Surrogate-model predictions

With surrogate HSE06, we obtain for Ga substituting for Si next to the Sc_Si substitutional defect in α-quartz SiO2 a charge-neutral pair binding energy of 0.8 eV.
With ML-HSE06, we obtain for a complex of Fe at a Hf site and the Hf vacancy in monoclinic HfO2 an energy lowering upon pairing, Fe_Hf(-1) + v_Hf(-4) → Fe_Hf–v_Hf(-5) of -0.57 eV.